These calculated values have been blurred a little, so none is exact

approximate HSE06 run on zinc-blende GaAs, B substituting for Ga and Sn on the Ga sublattice on neighbouring sites finished: binding energy of the +1 complex = 0.27 eV
approximate HSE06 run on m-ZrO2, nitrogen at an oxygen site beside nitrogen at an oxygen site finished: pair binding energy at total charge +4 = 3.73 eV
approximate HSE06 run on monoclinic HfO2, Ba in place of one Hf atom paired with La on the Hf site (remark: the host may rearrange around Ba_Hf–La_Hf(-1); the host may rearrange around Ba_Hf(0)) finished: energy released by the reaction Ba_Hf(0) + La_Hf(-1) → Ba_Hf–La_Hf(-1) = 0.48 eV
approximate HSE06 run on HfZrO4 (Pc), nearest-neighbour configuration of the O monovacancy and an empty Hf lattice site, an ordered alloy (remark: v_Hf can rearrange into a lower defect) finished: complex binding energy, v_Hf(-4) + v_O(+1) → v_Hf–v_O(-3) = 1.99 eV
approximate HSE06 run on α-GaN, complex of the V_N defect and Mn occupying one Ga site at nearest-neighbour separation finished: pair binding energy (Mn_Ga(+2) + v_N(+1) → Mn_Ga–v_N(+3)) = 0.09 eV
approximate HSE06 run on quartz (SiO2) (P3221), complex of substitutional C on the Si sublattice and Ga in place of one Si atom (remark: some electrons of C_Si(-2) may be the host's own; the host may rearrange around C_Si(-2)) finished: complex binding energy with E_F at the conduction band's bottom = 0.34 eV
approximate HSE06 run on 4H-SiC (P63mc), substitutional Be on the Si sublattice paired with a Ti_Si substitution finished: neutral binding energy = 0.74 eV
approximate HSE06 run on cubic BN, vacant N site next to a H interstitial (remark: the atom fills the vacancy; v_N–H_i can rearrange into a lower defect; v_N can rearrange into a lower defect) finished: defect-pair binding energy for v_N(+1) + H_i(+1) → v_N–H_i(+2) = 3.55 eV